Surrogate-model predictions

| formula | functional | remark | work of separation [J/m²] |
|---|---|---|---|
| In(101) on top of corundum-structured Al₂O₃(11−20) | surrogate r²SCAN+rVV10 | this method failed a lab check: a work of adhesion's change between two substrates | 0.6 |
| ZrS₂(0001) (P-3m1)/Sr₃GaN₃(0001) (P6₃/m) stack | surrogate r²SCAN+rVV10 | - | 0.6 |
| Au(111) on top of Al-terminated LiAlO₂(101) | surrogate r²SCAN+rVV10 | this method failed a lab check: a work of adhesion's change between two substrates | 0.8 |
| CaTi₂O₄(001) (Cmcm)/NiCl₂(0001) (R-3m) stack | surrogate r²SCAN+rVV10 | this method failed a lab check: work of separation | 0.8 |
| BiGaO₃(100) (Pcca)/K₂PdCl₄(001) (P4/mmm) stack | surrogate r²SCAN+rVV10 | - | 0.4 |
| Ga(010) on LaAlO3(11−20) (rhombohedral perovskite structure) | surrogate r²SCAN+rVV10 | this method failed a lab check: a work of adhesion's change between two substrates | 1 |
| Pt₂B(0001) (P6₃/mmc)/Rb₂S(111) (Fm-3m) stack | surrogate r²SCAN+rVV10 | this method failed a lab check: work of separation | 0.5 |
| Cmce KO(010) on P42/mnm MgF2(100) | surrogate r²SCAN+rVV10 | - | 0.3 |
| Ta₂N(0001) (P-31m)/NdMg₂(111) (Fd-3m) stack | surrogate r²SCAN+rVV10 | - | 3.2 |
| Pb(100) (Fm-3m)/CaMoO₄(001) (I4₁/a) stack | surrogate r²SCAN+rVV10 | this method failed a lab check: work of separation | 0.4 |
| Pnma HfSi(001) on Pm-3m Ba3SnO(111) | surrogate r²SCAN+rVV10 | - | 1.9 |
| Fm-3m Rh(100) on P-421m BaS3(001) | surrogate r²SCAN+rVV10 | this method failed a lab check: work of separation | 2.9 |